Estimated by a model fitted to DFT

Compound, Symmetry, System, Theory, Remark, Result
zincite (ZnO), -, Cu occupying one Zn site directly beside a single Sb atom replacing Zn, estimated HSE06, shallow levels aren't counted, distance of the +2/+1 level below the conduction band 0.76 eV
HfO2, -, "interstitial Co in the +2 charge state, polar orthorhombic", estimated HSE06, -, activation energy for migration 2.76 eV
cubic BN, -, Ga_B-V_N complex, surrogate HSE06, shallow levels aren't counted, CBM-referenced depth of ε(0/-1) 1.62 eV
low quartz (SiO2), -, nearest-neighbor pair of an O_i interstitial and I at an O site, estimated HSE06, shallow levels aren't counted, "+3/+2 level, VBM-referenced 0.01 eV"
anatase TiO2, I41/amd, Na on Ti's site next to Sn on Ti's site, ML-HSE06, shallow levels aren't counted, transition level above valence band (0/-1) 1.16 eV
monoclinic ZrO2, P21/c, "nearest-neighbor pair of an extra, interstitial O atom and Na replacing a Zr atom", estimated HSE06, -, fixed-charge binding energy for Na_Zr(-3) + O_i(-2) → Na_Zr–O_i(-5) -0.59 eV
wurtzite GaN, P63mc, As atom occupying a N site next to Hf replacing a Ga atom, estimated HSE06, shallow levels aren't counted, ε(+2/+1) − E_V 0.04 eV
β-Ga2O3, -, single Re atom replacing Ga directly beside La substituting for Ga, ML-predicted HSE06, shallow levels aren't counted, +2/+1 thermodynamic level (from VBM) 2.5 eV
wurtzite AlN, -, Ti on Al's site next to interstitial Fe, surrogate HSE06, -, binding energy of the complex formed via Ti_Al(0) + Fe_i(0) → Ti_Al–Fe_i(0) 0.67 eV
bixbyite In2O3, -, Be_In-Fe_i complex, surrogate HSE06, -, fixed-charge binding energy (q = +2) 2.07 eV
zinc-blende GaAs, F-43m, one Sr atom in place of a host Ga atom in the first coordination shell of the F_i defect, estimated HSE06, shallow levels aren't counted, ε(0/-2) − E_V 0.54 eV
cubic diamond (C), -, complex of a single H interstitial and one Cu atom in an interstitial position at nearest-neighbour separation, ML-HSE06, shallow levels aren't counted, ε(+1/0) − E_V 1.55 eV
BAs, -, "Cd on the B site paired with a B vacancy in charge state 0, zinc-blende", ML-r2SCAN, -, energy barrier for diffusion (excluding formation) 3.63 eV
α-quartz GeO2, P3121, Be on Ge's site next to S on O's site, ML-estimated HSE06, -, binding energy with the Fermi level at the host's own trapped hole's level 4.82 eV
4H-SiC, -, Au on Si's site next to Be on Si's site, estimated HSE06, -, Fermi-level-dependent binding energy at the conduction band's bottom -1.66 eV
"Hf0.5Zr0.5O2 in hafnia's polar orthorhombic form, with Hf and Zr in alternate (001) planes", -, Cu on the Zr site paired with Ga at a Hf site, ML-estimated HSE06, -, stabilization energy of the pair in Cu_Zr(-1) + Ga_Hf(-1) → Cu_Zr–Ga_Hf(-2) 0.36 eV